SrYCuSe2S in C2/c by ML-DD-r²SCANH -> estimated E_gap 2.17 eV
Al2Ga4O7 in #36 by ML-HSE06 -> estimated E_gap 3.99 eV
AcNbO4 in #36 by ML-HSE06 -> estimated E_gap 4.43 eV
Na2NbO6Ru in #74 by ML-HSE06 -> estimated E_gap 1.77 eV
MgIn2S4 in I-4 by ML-HSE06 -> estimated E_gap 3.03 eV
TlGdSi2O6 in Pmc21 by ML-HSE06 -> estimated E_gap 4.83 eV
Al4O12Si3 in #63 by ML-HSE06 -> estimated E_gap 6.73 eV
AgAs8Bi4La3S24 in #2 by ML-GW (G0W0 from r²SCAN) -> estimated E_gap 2.08 eV
Sr5Te4Se in Imm2 by ML-DD-r²SCANH with spin-orbit coupling -> estimated E_gap 2.98 eV
Co2Dy2O11Pb2Pu in #62 by ML-HSE06 (remark: 4f levels left out) -> estimated E_gap 1.62 eV
La3ScTe8Tl3 in #166 by ML-HSE06 -> estimated E_gap 0.00 eV
Al2Li3O12Ta3 in #230 by ML-HSE06 -> estimated E_gap 5.78 eV
BaCaGa2Li2Se6 in #4 by ML-HSE06 -> estimated E_gap 3.06 eV
F5FeMg in #15 by ML-HSE06 -> estimated E_gap 5.00 eV
AuCNi2Ru in #123 by ML-HSE06 -> estimated E_gap 0.00 eV
At2Ca4ClSb3Sr2 in #144 by ML-HSE06 -> estimated E_gap 1.73 eV
PtSe in #139 by ML-GW (G0W0 from r²SCAN) -> estimated E_gap 0.86 eV
Bi12GdO24Y3 in #12 by ML-HSE06 -> estimated E_gap 3.12 eV
Fe2Ti3O8 in C2/m by ML-HSE06 -> estimated E_gap 1.97 eV
BaLaNi3Sb4Yb in #24 by ML-HSE06 -> estimated E_gap 0.00 eV
Na2CaThF8 in I-4m2 by ML-HSE06 -> estimated E_gap 9.23 eV
CrV3Se8 in R-3m by ML-HSE06 -> estimated E_gap 0.00 eV
NO4Pr in #54 by ML-HSE06 (remark: 4f levels left out) -> estimated E_gap 4.64 eV
CdGa4O9 in P4212 by ML-HSE06 -> estimated E_gap 3.99 eV